Wherever a method is named below, the value is a machine-learned estimate of what it would give, not a calculation or measurement. Some random noise has been added.

The interfacial segregation energy (energy at the preferred interface site, taking the semiconductor interior as zero) for interstitial Mo at the interface of Si(001) with an overlayer of BaGe6 (relaxed from COD 4341768) (remark: an idealized interface), according to estimated r2SCAN, is -1.31 eV.
What does estimated r2SCAN give for the best-site segregation energy (interface minus semiconductor interior) of interstitial Ta at the interface that SiGe(110) forms with TiRh3 (remark: an idealized interface)? -1.4 eV.
The entry for W at an interstitial site located at the Si(001)/Mo2B boundary (remark: an idealized interface) records the estimated r2SCAN best-site segregation energy as -3.10 eV.
Estimated r2SCAN segregation energy per atom (most stable interface position minus a position inside the semiconductor) for B occupying one Si site at the interface of NiGe (MnP type) on SiGe(110) (remark: an idealized interface): -0.9 eV.
Modelling a substitutional B atom at the interface of W on SiGe(001) (remark: an idealized interface) with estimated r2SCAN, one finds that the interface segregation energy (lowest-energy interface site minus semiconductor bulk site) is -1.4 eV.
We consider the N interstitial placed at the PdSi-on-Si(110) interface (remark: an idealized interface), for which the estimated r2SCAN minimum segregation energy (interface minus semiconductor interior, at the most favourable site) is -0.8 eV.
When a substitutional Sn atom at the Si(001) face beneath a layer of amorphous Sn0.6Zn0.4O1.6 (remark: an idealized interface; a learned potential made the glass) is treated with estimated r2SCAN, the best-site segregation energy is about -0.7 eV.
The segregation energy obtained with estimated r2SCAN for Sb on a host lattice site at the junction of amorphous Al0.9Mg0.1O1.45 and SiGe(001) (remark: an idealized interface; a learned potential made the glass) is about -0.7 eV.
In estimated r2SCAN, the segregation energy (energy change on moving the dopant from inside the semiconductor to its most stable interface site) associated with an interface between NiB and Si(110) containing the Hf interstitial (remark: an idealized interface) is about -3.1 eV.
Entry for one In atom in place of a host Si atom placed at the CaGe2 (CaSi2 type)-on-Si(111) interface (remark: an idealized interface): estimated r2SCAN bulk-to-interface segregation energy = about -1.33 eV.
Modelling an interstitial Ag atom at the boundary between Si(001) and a film of Ni3Ge (remark: an idealized interface) with estimated r2SCAN, one finds that the dopant segregation energy (best interface site relative to the semiconductor interior, negative if the interface is preferred) is -1.1 eV.
We consider Ga on a host lattice site at the interface of LaB6 on Si(001) (remark: an idealized interface), for which the estimated r2SCAN bulk-to-interface transfer energy (dopant energy at the best interface site minus that in the semiconductor) is -1.4 eV.
For an interstitial Nb atom at the interface of ScGe on SiGe(110) (remark: an idealized interface), estimated r2SCAN gives the segregation energy (best interface site versus semiconductor bulk, negative values favour pile-up) as -0.98 eV.
Turning to interstitial Cr at the ScSi (CrB type)/SiGe(110) interface (remark: an idealized interface), the estimated r2SCAN segregation energy (negative when the best interface site is more stable than a site inside the semiconductor) amounts to -1.7 eV.
